## PdPtS in Pca2_1
ML-r2SCAN meta-GGA results
ρλ product along the best axis: 34.5 ×10⁻¹⁶ Ω m²

## Tl2ErNaBa4H14O16 in P1
ML-HSE06 hybrid DFT results
sub-bandgap reflectance: 0.076

## InAu2La2 in P4/mbm, neutral In-site vacancy
ML-r2SCAN meta-GGA results
total magnetic moment change ΔM upon vacancy formation: -0.001 μB

## Ti3Y4Ac4Ge3S24 in P222
ML-r²SCAN+SOC results
r2SCAN-calculated gap including spin-orbit effects: 1.30 eV

## MgGeB2Se6 in Pmmn
ML-r2SCAN meta-GGA results
hole density-of-states effective mass: 1.91 m_e

## P6/mmm TaB2(10-11) on Fd-3m ScNi2(111)
ML-r²SCAN+rVV10 results
contact potential: 0.06 eV

## AcHAt2 in R3m
ML-r²SCAN+rVV10 shifted to the HSE06 gap results
direct-transition absorption coefficient α(589 nm): 0.0 per μm

## MgAl2TiO6 in Cmmm
ML-r²SCAN+SOC results
r2SCAN-calculated gap including spin-orbit effects: 3.24 eV

## Ti2N3Br in C2/m
ML-r²SCAN+rVV10 shifted to the HSE06 gap results
refractive index along the c axis at 589 nm: 3.35

## iridium(IV) sulfide in P4_2/mnm
ML-r2SCAN meta-GGA results
spectral reflectance R(λ) at 550 nm: 33.7 %

## ScAsS3 in Pnma
ML-r²SCAN+rVV10 results
phonon free energy at 298 K: -4 meV per atom

## Y3FeO6 in P-1
ML-r2SCAN meta-GGA results
separation between the lowest conduction band and the next one of the same spin: 0.01 eV